Estimates, from a fitted model

# ML-estimated relative permittivity; ML-estimated volume per atom [Å³]; ML-estimated Debye temperature [K]
Sn4H26Cl12O15 | 5.8 13.49 242
Sm3LaCa4O10 | 21.8 15.18 424
P-3m1 CaSr4Ta4O15 | 33.5 13.34 399
BaTi0.42Sn0.58O3 | 30.5 13.46 516
Ba2Tb0.25Lu0.75NbCe0.018O6.04 | 40.9 14.82 428
Ga2In4Te9 | 14.3 33.8 171
Ag9Ni2As3Se11 | 18.5 21.9 152
P-421m Ba1.92Nd0.04Ce0.04Mg0.98Ca0.02Ge2O7 | 8.7 16.27 375